Rough figures, taken from calculations and perturbed at random

Calculations on a nearest-neighbor B_Si–F_C pair in 4H-SiC with approximate HSE06 yield a binding energy of the complex (positive = bound) for Fermi level at the conduction band minimum of 1.11 eV.
With approximate HSE06, we obtain for a nearest-neighbor Al_Si–As_Si pair in c-Si a binding energy of the complex (positive = bound) for neutral defects of 2.26 eV.